Estimated by a model fitted to DFT

The +1 state of the Na_Si-V_Si pair in Si (diamond-cubic) was studied in ML-r2SCAN, where its hopping barrier for long-range diffusion equals 2.36 eV.
Mg substituting for Ge and Se substituting for O side by side in α-quartz GeO2 was studied in estimated HSE06, where its binding energy evaluated at mid-gap equals 2.52 eV.